ML-RPBE gives a (110) slab of orthorhombic YTa<sub>2</sub>CrC<sub>4</sub> [Cmcm] an E<sub>ad</sub> of H using RPBE of -0.79 eV.